Every entry in this file is a machine-learned estimate of what the listed functional would return, not a calculated or measured result. Some random noise has been added.

Method: ML-estimated r2SCAN; property: relaxed work of separation (impurity left on the energetically preferred surface); structure: Cu(111) on trigonal boria-type B2O3(01-11) with 1.2e15 atoms/cm² of S between them (remark: not checked against measurements); value: 0.1 J/m².
What does ML-estimated HSE06 give for the neutral-pair binding energy (positive when the pair is more stable than its separate neutral parts) of Cd on the Si sublattice as a nearest neighbour of the Au-on-Si substitution in SiGe, ordered as zinc blende (the real alloy is random)? 0.3 eV.
With exchange and correlation described by ML-estimated HSE06, the pair binding energy (energy of the isolated neutral defects minus that of the neutral pair) for a defect pair in SiGe (F-43m) with Li on the Si sublattice next to the Au_i defect is 3.18 eV.
With ML-estimated HSE06, the pair stabilization energy (energy saved by combining two neutral defects into a neutral complex) for the Ni_i defect taken up by the S monovacancy in bulk 2H-MoS2 is 1.2 eV.
Estimated solute segregation energy (energy with the dopant at its preferred interface site less that with it in the semiconductor) for S at an interstitial site at the interface of IrSi on Si(110) (remark: an idealized interface) (ML-estimated r2SCAN): -1.6 eV.
